CV₂ (100) in No. 62 by ML-DFT (r2SCAN) → surface energy 3.45 J/m2
MgTe in No. 216, F replacing Te (FTe) by ML-r2SCAN+rVV10 with HSE06 band edges (remark: further charges may be stable) → transition level above valence band (+1/0) 2.34 eV
amorphous GeNaON (33.6 at.% Ge, 7.9 at.% Na, 33.4 at.% O and 25.2 at.% N) by ML-r2SCAN+rVV10 (remark: a learned potential made the glass) → density 4.31 g/cm³
Mo3S4 in P-6m2 by ML-DFT (r2SCAN) → phonon-limited resistivity at 300 K 104 μΩ cm
O₁₄PbS₂Sr₂Te₂ in No. 46 by ML-DFT (r2SCAN) (remark: without LO-TO splitting) → highest zone-center phonon frequency 1157 cm-1
Cu5Si in P3 by ML-DFT-PBEsol → phonon-limited resistivity at 300 K 8.5 μΩ cm
Co₂Zr₃ (101) in No. 71 by ML-DFT (r2SCAN) → work function 3.55 eV
Cu2B2Te3S in Pmn21 by ML-HSEsol → static dielectric constant 9.7
Mo8Zn in I4/mmm, (110) surface by ML-RPBE → adsorption energy of C by RPBE 0.86 eV
BCu₂GaSe₄ in No. 82 by ML-G0W0 with spin-orbit coupling → estimated band gap 1.86 eV
amorphous Ti-Hf-Ge-O (cation ratio Ti:Hf:Ge = 49:49:2) by ML-DFT (r2SCAN) (remark: a learned potential made the glass) → static dielectric constant 23.1
Mg₅Rh₂ (0001) in No. 194 by ML-DFT-PBEsol → surface energy 0.99 J/m2
CrFe3N4 in P-4m2 by ML-DFT (r2SCAN) → bulk modulus 174 GPa
CoZr (101̄3) in No. 191 by ML-DFT (r2SCAN) → surface energy 2.03 J/m2
SiO₂/HfO₂ (amorphous, oxide dipole layer with Nb/Nd = 75/25) by ML-DFT (r2SCAN) (remark: a learned potential made the glass; this method failed a lab check; the HfO2 is largely crystalline) → threshold shift -0.239 V
ordered InSb₀.₂₅P₀.₇₅ in No. 215, Sb self-interstitial (Sbᵢ), in the growth environment that most promotes this defect by ML-r2SCAN+rVV10 with HSE06 band edges (remark: further charges may be stable) → formation energy with Fermi level in mid gap 2.97 eV